Rough figures, taken from calculations and perturbed at random

crystal & space group & system & functional & remark & result \\
\hline
zinc-blende gallium monoarsenide & F-43m, no. 216 & complex of S at the As position and Be at the Ga position & approximate HSE & - & complex binding energy for neutral defects (positive = bound) 1.29 eV \\
rutile tin(IV) oxide & - & Cl interstitial migration, q = -1 & approximate r²SCAN & - & migration energy along [0 0 1] 0.43 eV \\
monoclinic zirconium(IV) oxide & - & complex of Sr at the Zr position and Mg at the Zr position & approximate HSE & the host may rearrange around Mg_Zr–Sr_Zr(0); the host may rearrange around Sr_Zr(0) & complex binding energy for Mg_Zr[0] + Sr_Zr[0] ⇌ (Mg_Zr–Sr_Zr)[0] (positive = bound) 0.88 eV \\
elemental silicon-I & - & complex of P at a substitutional site and Bi at a substitutional site & approximate HSE & - & (2+/+) defect level above the top of the valence band 0.79 eV \\
wurtzite gallium mononitride & P63mc, no. 186 & complex of interstitial H and interstitial F & approximate HSE & F_i–H_i can rearrange into a lower defect; F_i can rearrange into a lower defect & complex binding energy for Fermi level at the conduction band minimum (positive = bound) 0.94 eV \\
monoclinic hafnium(IV) oxide & P21/c, no. 14 & complex of interstitial N and interstitial N & approximate HSE & - & (0/-) defect level above the top of the valence band 3.48 eV \\
β-Ga2O3 & C2/m & Fe on Ga's site next to Zn on Ga's site & approximate HSE & - & complex binding energy for Fe_Ga[0] + Zn_Ga[0] ⇌ (Fe_Ga–Zn_Ga)[0] (positive = bound) 0.08 eV \\
hexagonal lanthanum sesquioxide & P-3m1, no. 164 & complex of Al at the La position and Al at the La position & approximate HSE & - & complex binding energy for Fermi level in the middle of the gap (positive = bound) -0.02 eV \\